Estimates from a network trained on simulations for possibly hypothetical materials.

When Cu8 O15 Se5 Te4 [P422] (at a temperature of 300 K) is calculated with ML-r²SCAN, the κ_L (isotopically pure) is 1.1 W m-1 K-1. We ran ML-DD-r²SCANH with spin-orbit coupling on Ca1 F9 Nb3 [P-1] and found that its predicted energy band gap is 3.6 eV.